Surrogate-model predictions

Crystal  Functional  Remark  Ideal work of separation (W_sep) [J m-2]
HoMg(100) (Pm-3m)/Ni3Se2(10-11) (R32)  ML-estimated r²SCAN+rVV10  -  2.93
Ta2Si(101) (I4/mcm)/MoS2(0001) (P6_3/mmc)  ML-estimated r²SCAN+rVV10  this method failed a lab check: work of separation  1.06